Please note that all values here are machine-learned estimates of the indicated method's results, not actual calculations or measurements. Some random noise has been added.

If you need the pairing energy (isolated neutral defects minus neutral pair, positive if bound) for a single Te atom replacing Si as a nearest neighbour of one Sn atom in place of a host Si atom in silicon, ML-estimated HSE06 gives 0.8 eV.
In ML-estimated r2SCAN, the segregation energy (negative when the best interface site is more stable than a site inside the semiconductor) associated with Sn occupying one Si site at the Si(001) face beneath a layer of Yb (fcc) (remark: an idealized interface) is -0.9 eV.
Result for the ErSi/Ge(001) interface with an extra Ni atom between lattice sites (remark: an idealized interface), ML-estimated r2SCAN level, segregation energy (dopant energy at the best interface site minus that inside the semiconductor): -1.13 eV.
For interstitial Na at the interface that Ge(001) forms with Ca5Si3 (remark: an idealized interface), we find the ML-estimated r2SCAN segregation energy (final minus initial energy as the dopant leaves the semiconductor interior for the best interface site) to be -0.68 eV.
With exchange and correlation described by ML-estimated HSE06, the binding energy of the added interstitial for Hf at an interstitial site bound to the dopant-decorated vacancy As4V in silicon (remark: all defects neutral) is about 1.4 eV.
The ML-estimated r2SCAN value of the relaxed interfacial work of separation for a film of Au(111) on NbSi2(11-21) (C40 structure) with F at an areal density of 4.3 nm^-2 at the interface (remark: not checked against measurements) is 0.85 J/m2.
Turning to As substituting for S and Bi on the Mo sublattice on neighbouring sites in MoS2 (P63/mmc), the ML-estimated HSE06 pair binding energy (neutral charge states, negative if unbound) amounts to about 0.10 eV.
Method: ML-estimated HSE06; property: total binding energy (fully separated minus clustered, neutral charge states throughout); structure: a vacancy with one P and one S on neighbouring lattice sites in Ge; value: 3.8 eV.
Here the total vacancy-dopant binding energy for the vacancy-dopant cluster ZnMg3V in silicon (remark: all defects neutral) is given by ML-estimated HSE06 as 5.97 eV.
